Surrogate-model predictions for real and hypothetical materials (not first-principles results).

ZrC(100) with a Pd₄Se(100) overlayer, coincidence cell 2; ML-r2SCAN+rVV10; shortest nearest-neighbor distance across the interface: 2.05 Å